Estimates, from a fitted model

# ML-estimated band gap [eV]; ML-estimated bulk modulus K [gigapascals]; ML-estimated Debye temperature [K]; ML-estimated indentation hardness [GPa]
LiI₀.₉₉Cl₀.₀₁: 6.04 20.1 198 0.27
Zn0.7Cd2.3P2: 0.83 65 238 2.4
CsPtCl₃: 2.39 14.4 123 1.0
K₆Ge₂O₇ (P4̄2₁m, tetragonal): 4.46 41.5 308 2.1
Ge₃P₃Ir: 1.30 129 431 12
Cu6Ge6O24Cs12: 2.57 44.6 233 3.4
RbCdCS3F: 3.78 23.7 203 1.1
In₀.₀₅Sn₀.₉₅Te: 0.25 37.1 196 0.54
O₃Ru₀.₂Sn₀.₈Ti: 1.70 61 367 6.1
Cs₄Sn(PbBr₄)₃: 2.05 16.3 126 0.50
CsSnTaS₅: 1.71 24.5 193 1.6
Ba₀.₉₉Sr₀.₀₁TiO₃: 3.24 123 415 6.7
Zr₂MnCoO₆: 2.59 165 495 8
CdSe₀.₁₉S₀.₈₁: 2.22 59 207 1.1
Zn0.72Mn0.28Se: 2.86 60 246 1.5
Na₂Ca₀.₉Sr₀.₁S₂O₈: 7.51 45.5 420 2.2
Sr₆LuTa₂NbO₁₅: 4.26 113 404 6.4
Ca₂WO₅: 3.91 105 435 5.5
K₂Pd₃S₃.₆Te₀.₄: 1.41 29.6 191 1.6
AgScZrO₄ (Imma, orthorhombic): 3.71 136 391 7.4
Ca₂PrCd₄SbP₄: 0.98 56 273 3.3
Rb₀.₀₁Cs₁.₉₉TiAg₂S₄ (P4₂/mcm, tetragonal): 2.43 26.0 194 1.8
KP₃H₂O₉: 7.68 27.7 373 2.3
Mg₀.₃Hg₀.₇S: 1.86 55 187 1.2